# Machine-learning estimates for possibly hypothetical materials (not simulated directly)

Crystal & Symmetry & Theory & Estimated band gap [eV] \\
\hline
W5VRu6 & Immm & ML-DFT (r2SCAN) & 0.00 \\
Cu$_3$SnO$_5$ & P2$_1$/c, No. 14 & ML-r2SCAN+rVV10 & 0.71 \\